At the ML-r²SCAN with hybrid band edges level, amorphous Sc0.8Si0.2O1.6 on 4H-SiC (remark: a learned potential made the glass; this method failed a lab check) shows a conduction-band offset ΔEc (Sc0.8Si0.2O1.6 relative to 4H-SiC) of 1.13 eV.